Specification: ML-estimated bulk modulus of Ru4Sn12La, 100 GPa
Specification: ML-estimated bulk modulus of GaSrH5, 27 GPa
Specification: ML-estimated bulk modulus of Ta0.4W0.6B, 340 GPa
Specification: ML-estimated bulk modulus of FeGaB2O6, 180 GPa
Specification: ML-estimated bulk modulus of Os4C5Br6, 57 GPa
Specification: ML-estimated bulk modulus of Ta5Zr2Sm2LaO21, 180 GPa
Specification: ML-estimated bulk modulus of Tb2SiPt2, 120 GPa
Specification: ML-estimated bulk modulus of FeCO3F, 80 GPa